Estimated by a model fitted to DFT

estimated r2SCAN+rVV10 predicts that TiSi$_2$ (010) (Fddd) on Bi$_2$Se$_3$ (0001) (remark: this method failed a lab check: work of separation) has a separation work of 0.69 J/m². estimated r2SCAN+rVV10 gives BaBiO$_3$ (111) on CuGaSe$_2$ (101) a separation work of 1.1 J/m². estimated r2SCAN+rVV10 gives P63/mmc Li3As(10-10) on Pnma Sn2S3(001) a separation work of 0.62 J/m². estimated r2SCAN+rVV10 gives I4/mcm Hf2Ge(211) on Cmcm HfSi2(021) a separation work of 3.17 J/m².